# Estimates from a network trained on simulations for materials that may not exist (not simulated directly)

With an ML model of the study of adsorption in HSE06+D4 (starting from r²SCAN's structures), we obtain for a (001)-oriented surface of TiNiB2 (titanium nickel boride) (Pnma, no. 62) a H adsorption energy (HSE06+D4) of -1.1 eV.

With an ML model of the study of adsorption in HSE06 (starting from r²SCAN's structures), we obtain for the (001) surface of CuHgPtO4 (Imma) a HSE06 adsorption energy of F of 0.7 eV.

Calculations on the intermetallic Hf2RuZn(331) surface (Fm-3m, no. 225) with ML-RPBE yield a ΔE_H (RPBE) of -0.8 eV.

With ML-RPBE, we obtain for the intermetallic La3Pd3Zn(010) surface (Cmcm, no. 63) a ΔE_O (RPBE) of -2.4 eV.

Calculations on the SrTh3PN3(001) surface (I4/mmm, no. 139) with ML-RPBE yield a ΔE_H (RPBE) of -0.2 eV.

Calculations on the intermetallic Mn2Ga3Ni6Pt(111) surface (P4/mmm, no. 123) with ML-RPBE yield a ΔE_H (RPBE) of -0.6 eV.

With ML-r2SCAN, we obtain for the AgGeTeSe(102) surface (P4mm, no. 99) a r²SCAN ΔE_ads(O) of 1.0 eV.

Calculations on the intermetallic AgHgAl2(311) surface (Fm-3m, no. 225) with ML-RPBE yield a RPBE-calculated adsorption energy E_ads for OH of -0.9 eV.